Estimated by a model fitted to DFT

ML-estimated r2SCAN predicts that vacancy-assisted diffusion of substitutional bromine on carbon sites in diamond-cubic C (charge state +1) has a migration barrier of 9.2 eV.
ML-HSE06 predicts that a beryllium–carbon defect pair ($\mathrm{Be_{Hf}}$–$\mathrm{C_{O}}$) in ferroelectric orthorhombic HfO$_2$ has a pair binding energy (E$_F$ = E$_v$ + E$_g$/2, positive means attraction) of 3.93 eV.
estimated HSE06 gives I on C's site next to a vacancy of Si in 4H-SiC (space group P63mc) (remark: shallow levels aren't counted) a (2+/+) CTL above the VBM of 0.99 eV.
estimated HSE06 predicts that a carbon–indium defect pair ($\mathrm{C_{O}}$–$\mathrm{In_{i}}$) in cubic In$_2$O$_3$ has a pair binding energy (($\mathrm{C_{O}}$-$\mathrm{In_{i}}$) (q = +3) from $\mathrm{C_{O}}$ (q = +2) + $\mathrm{In_{i}}$ (q = +1), positive means attraction) of 0.73 eV.
estimated HSE06 predicts that a vacancy–carbon defect pair ($\mathrm{Vac_{Al}}$–$\mathrm{C_{i}}$) in alpha-Al$_2$O$_3$ (space group R$\bar{3}$c, #167) has a pair binding energy (($\mathrm{Vac_{Al}}$-$\mathrm{C_{i}}$) (q = -2) from $\mathrm{Vac_{Al}}$ (q = -3) + $\mathrm{C_{i}}$ (q = +1), positive means attraction) of 2.93 eV.
ML-HSE06 gives calcium incorporated on the zirconium sublattice paired with a vanadium interstitial in baddeleyite (ZrO$_2$) (remark: shallow levels aren't counted) a (−/2−) CTL above the VBM of 4.48 eV.
estimated HSE06 predicts that Li on Si's site next to Mn on Si's site in β-Si3N4 (space group P63/m) has a pair binding energy (($\mathrm{Li_{Si}}$-$\mathrm{Mn_{Si}}$) (q = 0) from $\mathrm{Li_{Si}}$ (q = -1) + $\mathrm{Mn_{Si}}$ (q = +1), positive means attraction) of 1.49 eV.
estimated HSE06 predicts that a gallium–gallium defect pair ($\mathrm{Ga_{i}}$–$\mathrm{Ga_{i}}$) in GaN has a pair binding energy (E$_F$ = E$_v$ + E$_g$/2, positive means attraction) of -1.01 eV.
surrogate HSE06 predicts that Hf on Zn's site next to interstitial Cl in zinc-blende ZnSe (space group F-43m) (remark: shallow levels aren't counted) has a (2+/+) CTL above the VBM of 0.04 eV.
ML-HSE06 predicts that a germanium–platinum defect pair ($\mathrm{Ge_{Si}}$–$\mathrm{Pt_{Si}}$) in Si (remark: shallow levels aren't counted) has an acceptor ionization energy (0/−) of 0.93 eV.
estimated r2SCAN gives vacancy-assisted diffusion of substitutional niobium on aluminum sites in AlAs (charge state -1) a migration barrier of 2.03 eV.
surrogate HSE06 gives an aluminum–arsenic defect pair ($\mathrm{Al_{Zr}}$–$\mathrm{As_{O}}$) in ZrHfO$_4$ (space group Pc, #7) (ordered mixed crystal) (remark: shallow levels aren't counted) a (0/2−) CTL above the VBM of 2.94 eV.
ML-estimated HSE06 gives a gallium–tin defect pair ($\mathrm{Ga_{Zn}}$–$\mathrm{Sn_{Zn}}$) in ZnO (remark: shallow levels aren't counted) a (3+/2+) CTL above the VBM of 1.96 eV.
ML-estimated HSE06 predicts that a tin–manganese defect pair ($\mathrm{Sn_{Al}}$–$\mathrm{Mn_{i}}$) in AlN (remark: shallow levels aren't counted) has a (2+/+) CTL above the VBM of 2.56 eV.
estimated HSE06 gives Mg on Sc's site next to interstitial Cu in cubic Sc2O3 (space group Ia-3) a pair binding energy (($\mathrm{Mg_{Sc}}$-$\mathrm{Cu_{i}}$) (q = 0) from $\mathrm{Mg_{Sc}}$ (q = -1) + $\mathrm{Cu_{i}}$ (q = +1), positive means attraction) of 0.6 eV.
ML-predicted HSE06 gives a fluorine–yttrium defect pair ($\mathrm{F_{O}}$–$\mathrm{Y_{Be}}$) in wurtzite BeO (space group P6$_3$mc, #186) (remark: shallow levels aren't counted) a (0/2−) CTL above the VBM of 7.8 eV.